Within ML-r²SCAN+rVV10, Y2BiO (space group R-3m, rhombohedral) is found to have a shear modulus of 39 GPa. Ca14Co7SiSn18 (space group R-3) was studied in ML-r2SCAN meta-GGA, where its shear modulus equals 33 GPa. Within ML-r2SCAN meta-GGA, Mg3CoFeS5 (space group P1, triclinic) is found to have a shear modulus of 23 GPa. Within ML-r2SCAN meta-GGA, LiFeSi3AgSe8 (space group Cmmm, orthorhombic) is found to have a shear modulus of 12 GPa. Ca2SnBiN (space group P4/mmm, tetragonal) was studied in ML-DFT (PBEsol), where its shear modulus equals 35 GPa. Within ML-r2SCAN meta-GGA, Ta3Ti3Te6Pd2Se6 (space group R-3, rhombohedral) is found to have a shear modulus of 24 GPa. ZnSn2O5 (space group Cmcm, orthorhombic) was studied in ML-r2SCAN meta-GGA, where its shear modulus equals 56 GPa. ZrNb2Ir5 (space group P63mc) was studied in ML-r2SCAN meta-GGA, where its shear modulus equals 115 GPa.